Estimates, from a fitted model

# ML-estimated band-gap energy [electron volts]; ML-estimated modulus of rigidity [GPa]; ML-estimated Debye temperature [K]
FeAsSe3 is 0.78, 17.0, 202
YAs5O14 is 4.6, 34.1, 389
Sn1.3Ge0.7Sb2Te5 is 0.45, 18.0, 171
BeAl3CN5 is 5.7, 78, 770
LiTiVO5 is 2.7, 49.5, 551
TeGe0.14Pb0.86 is 0.30, 22.8, 171
LaMg2F7Co is 4.1, 41.7, 439
Bi1.84Ho0.16Te3 is 0.22, 19.0, 160
monoclinic Ta0.63Hf0.5N0.5O1.37 (P21/c) is 1.2, 123, 451
Sc2Se3 (scandium(III) selenide) is 1.5, 33.8, 297
Y0.8Yb0.2OF is 4.4, 66, 444
KCd2BCl2O3 is 4.9, 10.8, 197
Ag2Se5 is 1.3, 11.5, 162
Rb3HgF5 is 5.0, 10.2, 177
Hg3BeSe4 is 0.74, 20.2, 177
H4Br0.15NCl0.85O4 is 4.3, 6.6, 253
CdHg(OCN)4 is 4.0, 10.6, 211
BaPd(AsO3)4 is 2.4, 27.5, 325
Rb6Ag4Ta4S15 is 2.6, 8.7, 151
BaAg2Ge0.22Sn0.78Se4 is 1.4, 14.5, 163
CsCeIr2S6 is 1.0, 24.4, 209
CdH2 is 3.4, 14.5, 243
La3AgGeSe7 is 2.0, 27.5, 226
Pb0.8Ag0.2Se is 0.40, 21.2, 159
CrFe2CoO6 is 1.4, 66, 522
Na2LiBiP2S8 is 2.1, 13.0, 238
NaCeP2S6 is 2.4, 15.7, 250
HYO2 is 5.8, 50, 473
HfAs2H6O10 is 5.3, 22.0, 341
La0.7Ba0.3As2 is 0.67, 31.8, 252
RbCd(BS2)3 is 3.1, 9.8, 201
Bi1.7B0.3CuSe4O12 is 2.7, 20.1, 258